Cs3HoAgTe14Se6 (P-1) by ML-HSE06 (remark: 4f levels left out) => predicted smallest direct gap including spin–orbit coupling (SOC) 0.58 eV
Ra8As3PI3Br (Cm) by ML-r2SCAN+rVV10 => predicted smallest direct gap including spin–orbit coupling (SOC) 1.30 eV
AgGa3O2(PO4)2 (P1) by ML-r2SCAN => predicted smallest direct gap including spin–orbit coupling (SOC) 2.95 eV
orthorhombic LiSrTa2O7H (Ama2) by ML-HSE06 => predicted smallest direct gap including spin–orbit coupling (SOC) 4.05 eV
orthorhombic TiGeTe4 (Cmc2_1) by ML-HSE06 => predicted smallest direct gap including spin–orbit coupling (SOC) 0.65 eV
orthorhombic VTlK2O4 (Pmmn) by ML-HSE06 => predicted smallest direct gap including spin–orbit coupling (SOC) 4.34 eV
monoclinic Mn2Tl2Te3 (C2/m) by ML-HSE06 => predicted smallest direct gap including spin–orbit coupling (SOC) 1.25 eV
monoclinic Cd2BaTeO6 (P2_1/c) by ML-r2SCAN => predicted smallest direct gap including spin–orbit coupling (SOC) 2.29 eV
rhombohedral AgTlNa2Cl6 (R3) by ML-r2SCAN => predicted smallest direct gap including spin–orbit coupling (SOC) 1.18 eV
triclinic Ti6Bi7InO24 (P1) by ML-r2SCAN => predicted smallest direct gap including spin–orbit coupling (SOC) 2.86 eV
monoclinic GaAgC4Se4O12F12 (C2/c) by ML-r2SCAN+rVV10 => predicted smallest direct gap including spin–orbit coupling (SOC) 3.13 eV
tetragonal SnNaI2Br (P4/mmm) by ML-HSE06 => predicted smallest direct gap including spin–orbit coupling (SOC) 0.47 eV
rhombohedral Sn2KRbBr6 (R3) by ML-HSE06 => predicted smallest direct gap including spin–orbit coupling (SOC) 2.02 eV
monoclinic Ti2MnO6 (C2/m) by ML-r2SCAN => predicted smallest direct gap including spin–orbit coupling (SOC) 1.57 eV
monoclinic Tl2K3CsCl6 (C2/m) by ML-r2SCAN+rVV10 => predicted smallest direct gap including spin–orbit coupling (SOC) 4.14 eV
orthorhombic RbCs3Po2 (Cmmm) by ML-r2SCAN+rVV10 => predicted smallest direct gap including spin–orbit coupling (SOC) 1.34 eV
monoclinic Al2Be2Sr2O7 (C2/c) by ML-HSE06 => predicted smallest direct gap including spin–orbit coupling (SOC) 6.05 eV
tetragonal Rh4Sc2ZrSb4 (I-42m) by ML-HSE06 => predicted smallest direct gap including spin–orbit coupling (SOC) 1.39 eV
hexagonal germanium disulfide (P6_3mc) by ML-r2SCAN+rVV10 => predicted smallest direct gap including spin–orbit coupling (SOC) 1.19 eV
GdO(NO3) (Pmmn) by ML-HSE06 => predicted smallest direct gap including spin–orbit coupling (SOC) 4.40 eV
triclinic TiMgLu2O6 (P1) by ML-HSE06 => predicted smallest direct gap including spin–orbit coupling (SOC) 5.07 eV
monoclinic Bi3Mg2Ba2 (C2/m) by ML-HSE06 => predicted smallest direct gap including spin–orbit coupling (SOC) 0.18 eV
tetragonal Ag2Pr2O2TeS (P4mm) by ML-r2SCAN (remark: 4f levels left out) => predicted smallest direct gap including spin–orbit coupling (SOC) 1.38 eV
orthorhombic SnTi2FeO6 (Amm2) by ML-HSE06 => predicted smallest direct gap including spin–orbit coupling (SOC) 2.27 eV
monoclinic Bi4Te6S18 (P2_1/c) by ML-HSE06 => predicted smallest direct gap including spin–orbit coupling (SOC) 1.73 eV
PbBi4Si5O18 (Pm) by ML-HSE06 => predicted smallest direct gap including spin–orbit coupling (SOC) 3.21 eV
monoclinic ZnSiAs2O8 (C2/m) by ML-GW (G0W0@r2SCAN) => predicted smallest direct gap including spin–orbit coupling (SOC) 5.61 eV
monoclinic PaLiK2Se4 (P2/m) by ML-HSE06 => predicted smallest direct gap including spin–orbit coupling (SOC) 2.15 eV
NaSc3Sb2O8 (P-3m1) by ML-HSE06 => predicted smallest direct gap including spin–orbit coupling (SOC) 4.01 eV
orthorhombic TaAg3S4 (Pnma) by ML-HSE06 => predicted smallest direct gap including spin–orbit coupling (SOC) 2.75 eV
orthorhombic Au2KRbO2 (Amm2) by ML-HSE06 => predicted smallest direct gap including spin–orbit coupling (SOC) 2.63 eV
orthorhombic AgBaTa2O7H (Ama2) by ML-r2SCAN => predicted smallest direct gap including spin–orbit coupling (SOC) 1.87 eV